Machine-learning estimates for possibly hypothetical materials (not first-principles results)

| Crystal | Symmetry | Case | Method | Remark | Result |
|---|---|---|---|---|---|
| Hf | P6/mmm | dilute Te solute | ML-DFT-r2SCAN | - | solution enthalpy referenced to the pure solute element -0.30 eV |
| C10H8MoN6O4Se2 | P-1 | - | ML-r2SCAN+rVV10 | - | hole mass 4.2 m0 |
| Ba3NiRu2O9 | P63/mmc | neutral missing ruthenium atom (v(Ru)), Ru-rich | ML-r2SCAN+U | - | defect formation energy 7.27 eV |
| P63/mmc Ta2AlC(0001) on Fm-3m NdN(100) | - | - | ML-r2SCAN+rVV10 | this method failed a lab check | separation work 2.51 J/m^2 |